Rough figures, taken from calculations and perturbed at random.

Applied to the VTe2–monolayer WS2 interface, approximate r2SCAN+rVV10 gives the rigid work of separation as about 0.6 J m⁻².
The short answer is that the approximate DFT (r2SCAN) minimum energy found with respect to the nearest pair for charge +2 and defect–defect distance 5.91 Å for a complex of tin at the indium position and tin at the indium position in InP is -0.23 eV.
The value we adopt for the approximate hybrid DFT (HSE06) triple acceptor level (-3/-2) below E_c of Zn on Ga's site next to a vacancy of Ga in zinc-blende GaAs (F-43m) (remark: Zn_Ga–v_Ga can rearrange into a lower defect) is 0.23 eV.
We consider a complex of carbon at the oxygen position and sulfur at the oxygen position in monoclinic HfO2 (remark: a level of C_O–S_O may be missing), for which the approximate PBE0 donor level (0/+1) above E_v is 4.01 eV.
With approximate r2SCAN+rVV10 with HSE06 band edges, the E_c(Ba3GeO) - E_c(Cu2WS4) for orthorhombic antiperovskite Ba3GeO (010)/tetragonal Cu2WS4 (001) is about 0.26 eV.
At the approximate hybrid DFT (HSE06) level, the E_b for Zn_{Si}⁰ + F_{i}⁺¹ -> (Zn_{Si}-F_{i})⁺¹ (positive if bound) for Zn on Si's site next to interstitial F in diamond cubic Si (Fd-3m) is about 1.06 eV.
If approximate r2SCAN+rVV10 with HSE06 band edges is used for rock-salt NiO (100) with an orthorhombic ZrSi (010) overlayer (remark: this method failed a lab check: a barrier's change between two metals on one substrate), the resulting n-type Schottky barrier is about 2.47 eV.
The n-type Schottky barrier that approximate r2SCAN+rVV10 with HSE06 band edges assigns to the Mg-terminated cubic perovskite-type KMgF3 (001)/Ag (111) interface is about 4.5 eV.
The predicted minimum energy found with respect to the nearest pair for charge +2 and defect–defect distance 4.37 Å for a complex of germanium at the aluminum position and hafnium at the aluminum position in AlN, using approximate DFT (r2SCAN), is -0.10 eV.
According to approximate hybrid DFT (HSE06), the E_b for neutral pair from neutral constituents (positive if bound) for In on Sn's site next to Y on Sn's site in alpha-SnO (P4/nmm) equals 1.2 eV.
Within approximate hybrid DFT (HSE06), the E_b for neutral pair from neutral constituents (positive if bound) for F on O's site next to a vacancy of O in ZrSiO4 (I41/amd) comes to 0.54 eV.
The approximate DFT (r2SCAN) E_b(sol–vac) (attraction positive) for Ge migration by the vacancy mechanism in Ir (Fm-3m, fcc, on Ir's site, paired with a vacancy of Ir) is 0.38 eV.
Using approximate hybrid DFT (HSE06), we find that the energy of segregation to the interface from within Si0.5Ge0.5 for interfacial Cl_i in Si0.5Ge0.5/Si(111) (1.95×10¹⁴ per cm²) (remark: the alloy is an ordered stand-in) is about 0.04 eV.
Property: migration energy (E_m) parallel to [0 1 0]; system: Au_{i} migration in θ-Al2O3 (C2/m, monoclinic, q = +1); approximate DFT (r2SCAN) value: about 0.28 eV.
The GB segregation energy E_seg per defect obtained with approximate r2SCAN (Ansatz, on a learned potential's structure, mesh ang: 32) for a Σ3 (111) twin boundary in copper with sulfur replacing the host atom at one spacious site per 2 boundary unit cells is about 0.20 eV.
Estimated solute partitioning energy from silicon into Si0.75Ge0.25 for substitutional Sn on Ge or Si sites at the Si0.75Ge0.25/Si(110) interface (1.19×10¹⁴ per cm²) (remark: the alloy is an ordered stand-in) (approximate DFT (r2SCAN)): about -0.03 eV.
